Machine-learning estimates, not calculations

formula	theory	remark	interface separation energy [J/m2]
P6/mmm ZrB2(10-11) on P-3m1 HfS2(0001)	ML-predicted r²SCAN+rVV10	this method failed a lab check: work of separation	0.79
TaO2(110) on top of CaMoO4(101)	ML-predicted r²SCAN+rVV10	this method failed a lab check: work of separation	1.01
Fm-3m MgS(100) on P63mc CdSe(11-20)	ML-predicted r²SCAN+rVV10	-	0.34
Nb2C(100) on top of Mg(10-10)	ML-predicted r²SCAN+rVV10	-	2.77